At the ML-DFT (r2SCAN) level, largely disordered Tl3Ti on amorphous HfO2 (remark: a learned potential made the glass; this method failed a lab check) shows a Φ_m,eff of 3.69 eV. At the ML-r2SCAN+U level, triclinic K5Mn4Na5O10 (P-1) shows a m_h of 21.3 m_e. At the ML-hybrid DFT (HSE06) level, orthorhombic AgBaO2SSc (Cmcm) shows an ion-clamped dielectric constant of 5.06. According to ML-r2SCAN and r2SCAN+rVV10, Ba2Sr2BiAsO (I4mm) has a static ε_r of 23.5. At the ML-r2SCAN+rVV10 level, tetragonal GeS2(110)/hexagonal Li3P(0001) (remark: this method failed a lab check) shows a W_sep of 0.74 J m⁻². At the ML-DFT (r2SCAN) level, largely disordered IrCr on an a-HfO2 substrate (remark: a learned potential made the glass) shows an unrelaxed W_sep of 2.98 J m⁻². At the ML-r2SCAN+rVV10 level, amorphous Ag49Zn26In25 oxide (remark: a learned potential made the glass) shows a modulus of elasticity of 74 GPa. At the ML-DFT (r2SCAN) level, monoclinic AgO6TlV2(110) (C2/c) shows an E_vac − E_VBM of 6.61 eV. According to ML-r2SCAN with hybrid band edges, amorphous Y0.7Ta0.3O1.54N0.17 on 4H-SiC (remark: a learned potential made the glass; this method failed a lab check) has a conduction band offset (barrier for electrons) of 0.08 eV. According to ML-DFT (r2SCAN), tetragonal V7Zr(312) (P4/mmm) has a workfunction of 3.73 eV. At the ML-DFT (r2SCAN) level, the (210) face of orthorhombic BaBeF4 (barium beryllium fluoride) (Pnma) shows an E_vac − E_VBM of 8.83 eV. According to ML-DFT (r2SCAN), tetragonal Ag3CrLa3SnTe4 (I4/mmm) has an E_f of -0.99 eV per atom. At the ML-DFT (r2SCAN) level, the (001) surface of MgNbFe5Si12Rh6 (I4mm) shows a workfunction of 4.06 eV. According to ML-r2SCAN+rVV10, Cu4Sn2H9Br3O9 (P21/c) has an E_f of -1.00 eV per atom. At the ML-DFT (r2SCAN) level, amorphous Hf65P26Ca9 oxynitride with 42% N (remark: a learned potential made the glass) shows a total dielectric constant (electronic + ionic) of 17.3. At the ML-r2SCAN+rVV10 with HSE06 band edges level, cubic Cu3TaS4(100)/tetragonal K2HgO2(001), lattice match 2 shows a valence band offset of Cu3TaS4 with respect to K2HgO2 of 0.02 eV. At the ML-DFT (r2SCAN) level, Sb and Sr on each other's sites in SrSb2O6 (P-31m) (charge: 0) shows an energy cost of swapping two nearby atoms of 7.83 eV. According to ML-r2SCAN+rVV10, tetragonal P4Sn3 (I-42m) has a rigidity modulus of 29.4 GPa. At the ML-hybrid DFT (HSE06) level, tetragonal Ag12Co3Pd2Rh (I-42m) shows an estimated bandgap of 0.00 eV. According to ML-r2SCAN+rVV10, trigonal Ge2Sb2Te5(0001)/α-BaCu2S2(100) (remark: this method failed a lab check) has a W_sep of 0.66 J m⁻². At the ML model of the study of a defect (r2SCAN, against HSE06's band edges) level, interstitial F (F_i) in orthorhombic Lu2Mg2O5 (Cmcm) (remark: further charges may be stable) shows a defect formation energy E_f (E_F at midgap, most favorable chemical potentials) of 0.92 eV. At the ML-DFT (r2SCAN) level, monoclinic F7TiY (P2_1) shows an ion-clamped dielectric constant of 2.41. At the ML-hybrid DFT (HSE06) level, amorphous Sr57Ga43 oxynitride with 7% N (remark: a learned potential made the glass) shows an estimated E_g (with band tails) of 3.68 eV. At the ML-DFT (r2SCAN) level, Th5Al6 (Pbca) shows an E_f of -0.36 eV per atom.